Surrogate-model predictions for possibly hypothetical materials

ML-r²SCAN+rVV10 run on Sc3Si8Ti21 (P42/n, #86), (110)-oriented surface finished: work function = 3.61 eV
ML-r²SCAN+rVV10 run on CuPdSr (Pnma, #62), (100)-oriented surface finished: work function = 2.40 eV
ML-r²SCAN run on Ge6NiTm2 (Cmce, #64), (131)-oriented surface finished: work function = 4.11 eV
ML-r²SCAN run on Ir4Zr3 (R-3, #148), (01-12)-oriented surface finished: work function = 4.05 eV
ML-r²SCAN+rVV10 run on BaHfIr2 (Cmcm, #63), (010)-oriented surface finished: work function = 2.08 eV
ML-r²SCAN run on Nb8Ta (C2/m, #12), (203)-oriented surface finished: work function = 4.52 eV
ML-r²SCAN run on Pd3Se2Y (C2/m, #12), (11-3)-oriented surface finished: work function = 4.61 eV
ML-r²SCAN run on Ga3Ni4Ti (R-3m, #166), (01-18)-oriented surface finished: work function = 4.61 eV